Surrogate-model predictions

4H-SiC, Te_C–N_C center by ML-HSE06 (remark: shallow levels aren't counted) -> (+1/+3) level relative to the valence band maximum 1.85 eV
monoclinic HfO2, Li_i–V_O center by ML-predicted HSE06 (remark: shallow levels aren't counted) -> (+1/+3) level relative to the valence band maximum 3.4 eV
2H-MoS2 (P63/mmc), V_Mo–I_S center by estimated HSE06 (remark: shallow levels aren't counted) -> (-2/-1) level relative to the valence band maximum 1.03 eV
zinc-blende CdTe (F-43m), C on Te's site next to Na on Cd's site by ML-predicted HSE06 (remark: shallow levels aren't counted) -> (-3/-1) level relative to the valence band maximum 0.96 eV
cubic In2O3, Zr_In–As_O center by surrogate HSE06 (remark: shallow levels aren't counted) -> (+2/+4) level relative to the valence band maximum 1.17 eV
c-Si, Ni_i–Cl_i center by ML-HSE06 (remark: shallow levels aren't counted) -> (0/+1) level relative to the valence band maximum 1.02 eV
rhombohedral perovskite AlLaO3, Zn_La–Sr_La center by ML-predicted HSE06 (remark: shallow levels aren't counted) -> (+1/+2) level relative to the valence band maximum 0.08 eV
alpha-Al2O3 (R-3c), Cl_O–Ag_Al center by ML-HSE06 (remark: shallow levels aren't counted) -> (+1/+2) level relative to the valence band maximum 0.16 eV
beta-Ga2O3, Mo_Ga–C_O center by surrogate HSE06 (remark: shallow levels aren't counted) -> (+4/+5) level relative to the valence band maximum 1.59 eV
cubic InP (F-43m), Ti_In–B_In center by surrogate HSE06 (remark: shallow levels aren't counted) -> (0/+1) level relative to the valence band maximum 1.01 eV
cubic Y2O3 (Ia-3), C on O's site next to C on O's site by surrogate HSE06 (remark: shallow levels aren't counted) -> (-1/0) level relative to the valence band maximum 4.49 eV
beta-Si3N4 (P63/m), Sn_Si–Si_N center by ML-estimated HSE06 (remark: shallow levels aren't counted) -> (-1/+1) level relative to the valence band maximum 2.62 eV
baddeleyite (ZrO2), S_O–Re_Zr center by estimated HSE06 (remark: shallow levels aren't counted) -> (0/+1) level relative to the valence band maximum 3.59 eV
wurtzite ZnO (P63mc), Fe_i–Mg_Zn center by ML-HSE06 (remark: shallow levels aren't counted) -> (+2/+3) level relative to the valence band maximum 0.27 eV
2H-AlN, Mn_Al–In_Al center by surrogate HSE06 (remark: shallow levels aren't counted) -> (-1/0) level relative to the valence band maximum 2.38 eV
BN (F-43m), Na_B–Mg_B center by ML-HSE06 (remark: shallow levels aren't counted) -> (-3/-2) level relative to the valence band maximum 3.32 eV
rutile GeO2, Sb_Ge–Br_O center by ML-predicted HSE06 (remark: shallow levels aren't counted) -> (0/+2) level relative to the valence band maximum 3.72 eV